Values estimated by a neural network for possibly hypothetical materials (not calculations):

With ML-r2SCAN+rVV10, we obtain for amorphous Zn30.4Ge6.5Si6.5O56.5 (remark: a learned potential made the glass) a Young's modulus of 84 GPa.
Calculations on amorphous copper-zirconium (55 at.% Cu and 45 at.% Zr) with ML-DFT (r2SCAN) (remark: a learned potential made the glass; the modulus is about 15% above a fully relaxed glass's) yield a Young's modulus of 79 GPa.
Calculations on amorphous Ta/Si-doped Nb2O5 (9 cation % Ta and 7 cation % Si) with ML-r2SCAN+rVV10 (remark: a learned potential made the glass) yield a Young's modulus of 65 GPa.
With ML-DFT (r2SCAN), we obtain for amorphous iron-cobalt-phosphorus (46 at.% Fe, 45 at.% Co and 9 at.% P) (remark: a learned potential made the glass; the modulus is about 15% above a fully relaxed glass's) a Young's modulus of 155 GPa.
Calculations on amorphous C oxynitride with 11% N with ML-r2SCAN+rVV10 (remark: a learned potential made the glass) yield a Young's modulus of 41.9 GPa.
With ML-r2SCAN+rVV10, we obtain for amorphous Si24.4B13.8O46.3N15.4 (remark: a learned potential made the glass) a Young's modulus of 78 GPa.
Calculations on amorphous germanium-selenium-sulfur (8 at.% Ge, 34 at.% Se and 58 at.% S) with ML-r2SCAN+rVV10 (remark: a learned potential made the glass) yield a Young's modulus of 10.6 GPa.
With ML-DFT (r2SCAN), we obtain for amorphous cobalt-aluminum-boron (77 at.% Co, 20 at.% Al and 3 at.% B) (remark: a learned potential made the glass; the modulus is about 15% above a fully relaxed glass's) a Young's modulus of 152 GPa.
Calculations on amorphous Pb23.1Ta15.4O61.5 with ML-r2SCAN+rVV10 (remark: a learned potential made the glass) yield a Young's modulus of 41.9 GPa.
With ML-r2SCAN+rVV10, we obtain for amorphous P42Lu27Hf20Si11 oxide (remark: a learned potential made the glass) a Young's modulus of 75 GPa.
With ML-DFT (r2SCAN), we obtain for amorphous zirconium-nickel-boron-phosphorus (58 at.% Zr, 4 at.% Ni, 24 at.% B and 14 at.% P) (remark: a learned potential made the glass; the modulus is about 15% above a fully relaxed glass's) a Young's modulus of 133 GPa.
With ML-r2SCAN+rVV10, we obtain for amorphous germanium-tellurium-selenium-sulfur (28 at.% Ge, 41 at.% Te, 27 at.% Se and 4 at.% S) (remark: a learned potential made the glass) a Young's modulus of 18.4 GPa.
With ML-r2SCAN+rVV10, we obtain for amorphous Hf19.8La16.2O64 (remark: a learned potential made the glass) a Young's modulus of 108 GPa.
Calculations on amorphous Ga30Sn28Zn29In13 oxide with ML-r2SCAN+rVV10 (remark: a learned potential made the glass) yield a Young's modulus of 113 GPa.
With ML-r2SCAN+rVV10, we obtain for amorphous Si19.2Ba10.7Sn7O63.1 (remark: a learned potential made the glass) a Young's modulus of 61 GPa.
With ML-r2SCAN+rVV10, we obtain for amorphous Hf20.1Nb8.2Ta3.1O68.6 (remark: a learned potential made the glass) a Young's modulus of 123 GPa.
Calculations on amorphous Nb70Ti30 oxide with ML-r2SCAN+rVV10 (remark: a learned potential made the glass) yield a Young's modulus of 79 GPa.
Calculations on amorphous Sb27Ge23S36Se14 with ML-r2SCAN+rVV10 (remark: a learned potential made the glass) yield a Young's modulus of 24.5 GPa.
With ML-DFT (r2SCAN), we obtain for amorphous iron-hafnium-tungsten-boron (48 at.% Fe, 22 at.% Hf, 9 at.% W and 21 at.% B) (remark: a learned potential made the glass; the modulus is about 15% above a fully relaxed glass's) a Young's modulus of 155 GPa.
Calculations on amorphous In56Zn24Sn20 oxide with ML-r2SCAN+rVV10 (remark: a learned potential made the glass) yield a Young's modulus of 110 GPa.
Calculations on amorphous K27Ga22Te51 with ML-r2SCAN+rVV10 (remark: a learned potential made the glass) yield a Young's modulus of 22.4 GPa.
With ML-r2SCAN+rVV10, we obtain for amorphous SiC2.217N1.13 (mass density 2.708 g cm⁻³) (remark: a learned potential made the glass) a Young's modulus of 256 GPa.
With ML-r2SCAN+rVV10, we obtain for amorphous zinc-tellurium-sulfur (21 at.% Zn, 23 at.% Te and 56 at.% S) (remark: a learned potential made the glass) a Young's modulus of 24.5 GPa.
Calculations on amorphous In21W7.2Si6.2O65.6 with ML-r2SCAN+rVV10 (remark: a learned potential made the glass) yield a Young's modulus of 80 GPa.
With ML-r2SCAN+rVV10, we obtain for amorphous Bi19Nb15O66 (remark: a learned potential made the glass) a Young's modulus of 57 GPa.
With ML-r2SCAN+rVV10, we obtain for amorphous Si0.284C0.602N0.114:H (12 at.% H, mass density 2.166 g cm⁻³) (remark: a learned potential made the glass) a Young's modulus of 154 GPa.
Calculations on amorphous germanium-antimony-sulfur (24 at.% Ge, 42 at.% Sb and 34 at.% S) with ML-r2SCAN+rVV10 (remark: a learned potential made the glass) yield a Young's modulus of 31.4 GPa.
Calculations on amorphous Si24K12B4O60 with ML-r2SCAN+rVV10 (remark: a learned potential made the glass) yield a Young's modulus of 35.6 GPa.
With ML-r2SCAN+rVV10, we obtain for amorphous Ge41Co39Ca20 (remark: a learned potential made the glass) a Young's modulus of 77 GPa.
Calculations on amorphous Nb11.9Ti10.3Ge9.1O68.7 with ML-r2SCAN+rVV10 (remark: a learned potential made the glass) yield a Young's modulus of 75 GPa.
Calculations on amorphous Ge21.2W7.8Ga2.2O68.9 with ML-r2SCAN+rVV10 (remark: a learned potential made the glass) yield a Young's modulus of 39.8 GPa.
Calculations on amorphous Si37.6Zr2.4O19.8N40.2 with ML-r2SCAN+rVV10 (remark: a learned potential made the glass) yield a Young's modulus of 194 GPa.